Note: every value here is a machine-learned estimate of the named method's result; none was calculated or measured. Some random noise has been added.

In this work, the binding energy for the first-neighbour pair formed by an interstitial Ru atom and the Bi-on-O substitution in monoclinic ZrO2 (remark: all defects neutral) at the ML-predicted HSE06 level is 3.2 eV.
The dopant segregation energy (positive if the dopant prefers the semiconductor interior to every interface site) for the Se_Si substitutional defect at the interface between TiNi2Ga and Si(001) (remark: an idealized interface), according to ML-predicted r2SCAN, is about -2.5 eV.
For the complex binding energy (sum of the two neutral formation energies minus that of the neutral pair) for the nearest-neighbour configuration of a single S atom replacing N and one Zr atom in an interstitial position in β-Si3N4, the ML-predicted HSE06 value is 0.6 eV.
With exchange and correlation described by ML-predicted r2SCAN, the relaxed work of adhesion for Sn(100) on TiSi2(001) (C54 structure) with Cr at an areal density of 2.6 nm^-2 trapped beneath the film (remark: not checked against measurements) is 1.3 J/m2.
The ML-predicted r2SCAN value of the relaxed adhesion energy (work per area to split the interface, minimized over which surface keeps the impurity) for Ni(001)/N-ended TaN(11-21) (ε-TaN structure) with an amount of N equivalent to 1/2 ML between film and substrate (remark: not checked against measurements) is about 2.21 J/m2.
ML-predicted r2SCAN predicts the best-site segregation energy (interface minus semiconductor interior) for a single N atom replacing Si at the boundary between Si(110) and a film of VN (remark: an idealized interface) to be about -1.8 eV.
With exchange and correlation described by ML-predicted r2SCAN+rVV10, the work of adhesion (energy per area to part the interface into relaxed surfaces, leaving the impurity where the energy is lower) for a layer of Hf(0001) on a substrate of LiCl(001) (rock salt structure) with a sheet density of 4.7e14 C atoms per cm² sandwiched between them (remark: this method failed a lab check: a work of adhesion's change between two substrates) is about 0.48 J/m2.
Going by ML-predicted r2SCAN, the relaxed work of adhesion for the Pt(001)/delafossite-type PtCoO2(11-20) junction incorporating 1 ML of Cl (remark: not checked against measurements) should be 1.3 J/m².
For the Cu(111)/Hf-ended aluminium diboride-type HfB2(0001) stack with 1/2 ML of S between the layers (remark: not checked against measurements), ML-predicted r2SCAN gives the relaxed work of separation (cost per unit area of detaching the film, with the impurity on the more favourable face) as about 1.01 J/m2.
For reference, the ML-predicted HSE06 pair dissociation energy (energy needed to split the neutral pair into isolated neutral defects) for one Al atom in an interstitial position with Ga on the Ge sublattice as its nearest neighbour in SiGe (F-43m) is about 1.30 eV.
With the ML-predicted HSE06 functional, the stepwise interstitial binding energy for the complex formed when vanadium at an interstitial site joins a vacancy whose nearest neighbours include four Bi in germanium (remark: all defects neutral) works out to 0.6 eV.
For the Pt(111)/rutile-type RuO2(100) interface with F at an areal density of 10.1 nm^-2 (remark: this method has passed no lab check, and failed one on pairs that react), we find the ML-predicted r2SCAN+rVV10 relaxed film-substrate work of separation to be 2.0 J/m2.
If ML-predicted r2SCAN+rVV10 is used for In(101)/TaN(10-10) (tungsten carbide structure) with 0.61 ML of N between film and substrate (remark: this method has passed no lab check, and failed one on pairs that react), the resulting work of separation (relaxed, with the impurity staying on whichever surface gives the lower energy) is 1.5 J/m2.
